orthorhombic In7Ge2Te2 (space group Imm2, orthorhombic) by ML-DFT-r2SCAN -> energy of cohesion 2.7 eV/atom
monoclinic strontium bismuth sodium sulfide (SrBiNaS3) (space group C2/c, monoclinic) by ML-r²SCAN shifted to the HSE06 gap -> long-wavelength refractive index 2.6
FeH21PdC28N9 (space group P21/c) by ML-r²SCAN+rVV10 shifted to the HSE06 gap -> index of refraction at 589 nm 1.9
orthorhombic OsTeS (space group Pca21, orthorhombic) by ML-DFT-r2SCAN -> highest zone-centre LO frequency 382 cm-1
hexagonal cadmium cobalt oxide (Cd2Co3O8) (space group P63mc, hexagonal) by ML-r²SCAN+U -> shear wave velocity 2.9 km s⁻¹
Im-3m V(110) on Pnma NiSi(001), fit 2 by ML-r²SCAN+rVV10 -> Φ(V) − Φ(NiSi) 0.4 eV
monoclinic HfRuZn11 intermetallic (space group C2/m, monoclinic) by ML-DFT-r2SCAN -> N(EF) with SOC 0.34 per eV per atom
tetragonal YScCuAg intermetallic (space group P4mm, tetragonal) by ML-DFT-r2SCAN -> resistivity–mean free path product along the best axis 11 ×10⁻¹⁶ Ω m²
K2CdCoF6 (space group P21/c) by ML-r²SCAN+U shifted to the HSE06 gap -> ideal PCE at 0.5 μm absorber thickness (direct transitions only) 0 %
orthorhombic plutonium chromium germanide (PuCrGe2) (space group Immm, orthorhombic) by ML-DFT-r2SCAN -> energy gain of the FM state over the most stable alternative spin configuration -137 meV per magnetic atom
Na3PdAl3S8 (space group P-3m1) by ML-r²SCAN shifted to the HSE06 gap -> no(589 nm) 3.0
rhombohedral Rh2CaB2O7 (space group R32, rhombohedral) by ML-DFT-HSE06 -> electronic polarizability 16 Å³ per formula unit
Hf2MoO (space group Cc) by ML-DFT-r2SCAN -> stiffness matrix element C13 120 GPa
SrLiMg9Ga41Ag (space group Imm2) by ML-DFT-r2SCAN -> imaginary part of the interband dielectric function at 1.25 eV 67
trigonal iridium palladium telluride (IrPd2Te6) (space group P-31m, trigonal) by ML-r²SCAN+rVV10 -> imaginary part of the interband dielectric function at 1 eV 45
BaGa2Mo3O13 (space group P42/mnm) by ML-DFT-HSE06 -> birefringence 0.03